ML estimates for known or invented materials (not calculations):

CrGa4Ge in Cm by ML-r²SCAN => energy of formation 0.05 eV per atom
K4Al3Tl2Ga3Te12 in I4/mmm by ML-r2SCAN+rVV10 => hole mass 1.02 m_e
PuCuO3 in R-3c by ML-r²SCAN => mean linear thermal expansion at 300 K 7.4 ppm/K
Hf7Sb2Se6S11 in C2, (S_Se + Se_S) defect complex, charge: 0 by ML-r2SCAN+rVV10 => energy to exchange two nearby atoms -0.11 eV
GaAs0.25Sb0.75/In0.9375Ga0.0625As on InP(001) by ML-HSE06 + spin-orbit coupling (remark: this method failed a lab check) => electron barrier from the first layer into the second -0.79 eV
CoGaO3 in Cm, germanium substitutional on gallium by ML-r2SCAN with HSE06 band edges (remark: further charges may be stable) => transition level above valence band (+1/0) 2.84 eV
(100) BaHg7P6Se6 surface in Ibam, from the bulk band edges by ML-r²SCAN => ionization potential 5.31 eV
HfTi2RuN in P4/mmm by ML-r²SCAN => energy of formation -1.04 eV per atom
a-(ZnO)0.36(SnO2)0.326(In2O3)0.124(MgO)0.191 by ML-r2SCAN+rVV10 (remark: a learned potential made the glass) => formation energy -1.87 eV/atom
Ba3Ra2Sb2P3Pt10 in P-1 by ML-r²SCAN => bulk modulus 84 GPa
TiTe2RhO6 in R3 by ML-r2SCAN+U => hole mass 3.8 m_e
EuPtGaMg in Pnma by ML-r²SCAN => predicted band gap 0.00 eV